These calculated values have been blurred a little, so none is exact

Crystal  Space group  Case  Method  Remark  Result
wurtzite AlN  -  Ge_Al-S_N complex  approximate HSE06  -  ε(0/-1) above the valence band maximum 5.22 eV
h-BN  -  nearest-neighbor pair of a N vacancy and Be in place of one B atom  approximate HSE06  -  transition level above valence band (0/-1) 4.56 eV
β-Ga2O3  C2/m  1NN complex of an empty Ga lattice site with the S-on-O substitution  approximate HSE06  S_O–v_Ga can rearrange into a lower defect  E(-1/-3) − E_VBM 3.34 eV
HfO2  Pca21  F on O's site next to Mg on Hf's site  approximate HSE06  the host may rearrange around F_O–Mg_Hf(+2); a lower state of F_O–Mg_Hf(+2) may be missing; the host may rearrange around F_O–Mg_Hf(+1)  ε(+2/+1) − E_V -0.04 eV
diamond cubic Si  Fd-3m  complex of Ge at a Si site and Zn in place of one Si atom  approximate HSE06  -  thermodynamic charge transition level (+1/0) from the valence band -0.6 eV
2H-MoS2  -  C_S-Re_Mo complex  approximate HSE06  -  transition level above valence band (0/-1) 1.15 eV
α-Al2O3  -  vacancy left by a missing O atom immediately neighbouring C at a site normally held by Al  approximate HSE06  C_Al–v_O(+3) may not be converged; C_Al–v_O can rearrange into a lower defect  (+3/+1) level measured from the valence band maximum 3.52 eV
alpha-quartz SiO2  P3221  Na atom at an interstitial site beside Ge on the Si site  approximate HSE06  the host may rearrange around Ge_Si–Na_i(-1)  +1/-1 level relative to the VBM 5.66 eV
HfZrO4  Pc  gallium on the hafnium site paired with nitrogen on the oxygen site, an ordered alloy  approximate HSE06  Ga_Hf–N_O(+4) has rearranged away from the named sites  location of ε(+4/+3) above the valence band edge 1.29 eV
zinc-blende GaP  -  nearest-neighbor pair of substitutional N on the P sublattice and N at a P site  approximate HSE06  at or just beyond a band edge in HSE06  (-1/-2) level measured from the valence band maximum 2.66 eV
4H-SiC  -  C on Si's site next to a vacancy of Si  approximate HSE06  C_Si–v_Si(-4) may not be converged; C_Si–v_Si can rearrange into a lower defect; at or just beyond a band edge in HSE06  -3/-4 thermodynamic level (from VBM) 3.15 eV
zircon, ZrSiO4  -  F on the O sublattice in the first coordination shell of a vacancy on the Si sublattice  approximate HSE06  F_O–v_Si can rearrange into a lower defect  thermodynamic 0/-3 level above the valence band 3.08 eV
wurtzite GaN  -  nearest-neighbor pair of interstitial H and As replacing a N atom  approximate HSE06  -  transition level above valence band (+1/-1) 2.94 eV
ZB GaAs  -  As vacancy in the first coordination shell of In substituting for Ga  approximate HSE06  -  +1/-1 thermodynamic level (from VBM) 1.02 eV